# Estimates from a network trained on simulations for possibly hypothetical materials (not calculations)

Formula; Symmetry; Theory; Remark; Result
CaNb2O6; C2/m; ML-r2SCAN+U; without LO-TO splitting; ω_max(Γ) 847 cm⁻¹
Cr4Rh4Ir5; I4/m; ML-r2SCAN; -; shear modulus of elasticity 156 GPa